Calculated results with some random noise added

Calculations on diffusion of interstitial Sb in cubic Cu$_2$O (dicopper oxide) (Pn$\bar{3}$m, #224) (cuprite, q=+1) with approximate r²SCAN (remark: The lowest form's or the saddle's largest moves, in the smaller cell and then in HSE06, add up to over 0.8 Å, so HSE06's value is less sure; In HSE06, in the smaller cell, the end of a hop relaxed to below the form that HSE06's barrier counts from, so that barrier may be too low by about 0.2 eV) yield a ΔE$_m$ for 3D migration of 0.73 eV.
Calculations on a F atom occupying an O lattice site paired with a F atom occupying an O lattice site (FO–FO) in sinoite (disilicon dinitride oxide) with approximate HSE06 (remark: the host may rearrange around F_O(0)) yield a pair binding energy (positive if bound) for neutral pair from neutral constituents of 1.95 eV.